Properties predicted by machine learning (not first-principles results).

## RuCoLa₂N (P4/mmm, No. 123)
ML-r²SCAN results
modulus of rigidity: 43.4 GPa